Estimates for ideal, clean interfaces

{"formula": "P6/mmm NdGa2(0001) on P63/mmc Tb(10-10)", "xc": "estimated r2SCAN+rVV10", "work per unit area to separate the interface into two free surfaces [J/m^2]": 2.83}
{"formula": "I-42d CuInSe2(101) on Fm-3m NaBr(110)", "xc": "estimated r2SCAN+rVV10", "work per unit area to separate the interface into two free surfaces [J/m^2]": 0.28}